A fitted model's guesses for materials that may not exist

rhombohedral FrCs3Hf2Sc4O12 [R-3m]; ML-r²SCAN; electron band mass 0.89 m₀